Task: estimate the ML-r2SCAN+rVV10 result for V(110) bonded to Mo₂C(110) (remark: this method failed a lab check).
Answer: reversible work per unit area to separate the interface into two free surfaces 5.18 J/m²

Task: estimate the ML-r2SCAN meta-GGA result for a single Sn ↔ Hf site swap in Hf₄Sn₃PdO₁₆ in No. 36 (charge: 0).
Answer: close anti-site pair energy -0.12 eV

Task: estimate the ML-r2SCAN+rVV10 result for Mg(0001)/h-BN monolayer.
Answer: rigid work of separation 0.19 J/m²

Q: What does ML-r2SCAN+rVV10 with HSE06 band edges give for Al₄C₃(0001) (R3̄m) with an YVO₄(100) (I4₁/amd) overlayer?
A: The barrier height for holes going from YVO₄ to Al₄C₃ is -3.68 eV.

Task: estimate the ML-r2SCAN+rVV10 result for Al₇₅N₁₆H₉ glass (2.915 g/cm3) (remark: a learned potential made the glass).
Answer: E 183 GPa

Q: What does ML-r2SCAN meta-GGA give for a (010)-oriented Sc₃RhGa₂AlSn₂ surface in No. 38?
A: The specific surface energy is 1.15 J/m².

Q: What does ML-r2SCAN+rVV10 with HSE06 band edges give for LiF(100) (Fm3̄m) with a Sr₃As₄(110) (Fdd2) overlayer?
A: The barrier height for holes going from Sr₃As₄ to LiF is 6.21 eV.

Q: What does ML-r2SCAN+rVV10 give for Ge₈Te₇₀Se₂₂ glass (remark: a learned potential made the glass)?
A: The mass density (ρ) is 5.35 g/cm³.

Q: What does ML-r2SCAN meta-GGA give for a neutral N vacancy in NpON in C2/m (N-rich)?
A: The formation energy E_f is 1.32 eV.

Task: estimate the ML-r2SCAN meta-GGA result for Pd₂Bi in No. 194.
Answer: incompressibility 126 GPa

Task: estimate the ML-r2SCAN meta-GGA result for Er₅Si₃/Si(111), with Be segregated at the interface.
Answer: interfacial energy γ 0.53 J/m²

Task: estimate the ML-r2SCAN meta-GGA result for Ti₆MnCu₄Cd₂ in No. 139.
Answer: incompressibility 120 GPa